Values estimated by a neural network

With ML-r2SCAN meta-GGA, we obtain for YSiC in C2/m an elastic constant (C33) of 216 GPa.

With ML-r2SCAN meta-GGA, we obtain for InHg7Te3I7O in P-1 a r2SCAN gap without the coupling of 1.43 eV.

Calculations on Co3MnTe4 in P-43m with ML-r²SCAN+U and PBEsol+U yield a largest thickness coupling k2 of 0.80 %.

Calculations on As6P4H10C15 in P-1 with ML-r²SCAN+rVV10 yield an electron density of states mass of 3.1 m_e.

With ML-r²SCAN+U, we obtain for La5W2O12 in C2/m a mean sound speed of 3.12 km/s.

Calculations on Ca2Ge in Cmcm with ML-r2SCAN meta-GGA yield a wavelength (dip in reflectance) of 445 nm.

Calculations on Cu3VF8 in Amm2 with ML-r2SCAN meta-GGA yield a resistivity times mean free path along best axis of 64.4 ×10⁻¹⁶ Ω m².

With ML-r2SCAN meta-GGA, we obtain for C15 HoPt2 an interband ε2 (0.75 eV) of 51.